Predictions of a model fitted to DFT:

Calculations on the interface of KSb0.75Ta0.25O3 with CaZrO3, coherently strained to (001)-oriented SrZrO3 with an ML model of a dielectric-dependent hybrid + SOC (remark: this method failed a lab check) yield a valence band offset of the first layer with respect to the second layer of 0.13 eV.
Calculations on amorphous As11Si4S85 with an ML model of a learned potential yield a density of 2.17 g/cc.
With ML-r2SCAN+rVV10, we obtain for BaSe(100) [Fm-3m] grown on Ba2ZnSb2(011) [Ibam] (remark: this method failed a lab check) a work of interfacial separation of 0.56 J m-2.
Calculations on CsAlS2 (space group No. 140) with ML-r2SCAN+rVV10 yield a static relative permittivity of 6.8.
With ML-r2SCAN+rVV10 with HSE06 band edges, we obtain for Cmcm Al2TiO5(010) on P-43n K3PO4(100) a valence band offset of the film with respect to the substrate of -1.18 eV.
Calculations on glassy Y0.66Sc0.15Zr0.12Hf0.07O1.06N0.35 with ML-r2SCAN with HSE06's shift (remark: a learned potential made the glass; this method failed a lab check) yield an estimated optical band gap (Tauc) of 3.56 eV.
Calculations on the neutral point defect Vac(Y) in Y2Cu2Al (space group No. 15) (yttrium chemical potential at its upper limit) with ML-DFT (r2SCAN) yield a formation energy E_f of 2.61 eV.
Calculations on Mg6ZrO8 (space group No. 225) with ML-DFT (r2SCAN) yield an estimated band gap E_g of 5.28 eV.
Calculations on NaPF6 (space group Fm-3m) with ML-DFT (r2SCAN) yield a high-frequency relative permittivity of 1.86.
With ML-DFT (r2SCAN), we obtain for ordered Hf0.875Ti0.125O2 (space group No. 111) (temp. 300 K) a lattice thermal conductivity without isotope scattering of 2.68 W/m-K.
With an ML model of a dielectric-dependent hybrid + SOC, we obtain for the interface of YInO3 with LaY0.5Sc0.5O3, coherently strained to (001)-oriented KTaO3 (remark: this method failed a lab check) a conduction band offset of the second layer with respect to the first layer of 1.66 eV.
With ML-r2SCAN+rVV10 with HSE06 band edges, we obtain for a film of Al(111) on Sr-terminated orthorhombic perovskite-structured SrHfO3(101) a Schottky barrier to the conduction band of 1.46 eV.
With ML-DFT (r2SCAN), we obtain for CdMg3O4 (space group P3m1) an average LTC at 300 K excluding isotope scattering, from r2SCAN Boltzmann transport calculations of 26.9 W/m-K.
With ML-DFT (r2SCAN), we obtain for the (10-1) surface of C2H16B9N (space group P21) (from the bulk band edges) an ionization potential of 6.73 eV.
With ML-r2SCAN+U and HSE06, we obtain for Ac4Mn3PdO12 (space group No. 148) a high-frequency relative permittivity of 7.90.
Calculations on Mg3In3Ag6Ge3AsS18 (space group No. 2) with ML-r2SCAN+rVV10 yield an effective mass of holes of 2.35 m₀.
Calculations on glassy Ta11As22Te18Se49 (at.%) with ML-r2SCAN with HSE06's shift (remark: a learned potential made the glass; this method failed a lab check) yield an estimated optical band gap (Tauc) of 1.20 eV.
Calculations on HfGe2F8 (space group No. 12) with ML-r2SCAN and r2SCAN+rVV10 yield a high-frequency relative permittivity of 2.63.
With ML-DFT (r2SCAN), we obtain for LiSr6Mg22 (space group No. 160) a formation energy per atom of -0.04 eV atom⁻¹.
Calculations on Sc5Mn15Ru8Rh12 (space group No. 156) with ML-DFT-PBEsol yield an electrical resistivity at 300 K of 86 μΩ·cm.
Calculations on Cs2Al2Ga3NiAg2 (space group No. 74) with ML-DFT (r2SCAN) yield an estimated band gap E_g of 0.00 eV.
With ML-DFT (r2SCAN), we obtain for Pt in Ti at 600 K a grain boundary segregation free energy of -0.42 eV.
Calculations on RhAl3 (space group No. 194) with ML-r2SCAN, from the Fermi surface yield a ⟨ω_p⟩ of 4.01 eV.
Calculations on the ZrS2 monolayer/ZrN(100) interface with ML-r2SCAN+rVV10 yield an unrelaxed separation energy per unit area of 1.95 J m-2.